Crystal; Method; Remark; Estimated E_Tauc [eV]
amorphous Si58Ni42 oxynitride with 20% N; ML-r2SCAN with HSE06's shift; "a learned potential made the glass; this method failed a lab check"; 4.4
amorphous Ge36Te46As18; ML-r2SCAN with HSE06's shift; "a learned potential made the glass; this method failed a lab check"; 0.5